Machine-learning estimates for real and hypothetical materials (not first-principles results).

With ML-r2SCAN+rVV10, we obtain for a Nb₂GaC (0001)/HfIr₃ (110) stack (remark: this method failed a lab check) a work of separation of 5.95 J m-2.
Calculations on the (001) face of Rb₂Ga₂Ge₃Te₃Pt (P2₁) with ML-DFT-r2SCAN yield a VBM depth below vacuum of 2.70 eV.
With ML-DFT-r2SCAN, we obtain for MoVRbO₆ (Cc) an electronic contribution to the dielectric constant from r2SCAN of 4.56.
With ML-r2SCAN+rVV10, we obtain for melt-quenched amorphous Zr₀.₈₆Sr₀.₀₈Ta₀.₀₆O₁.₉₅ (remark: a learned potential made the glass) a ΔE_f of -3.61 eV atom⁻¹.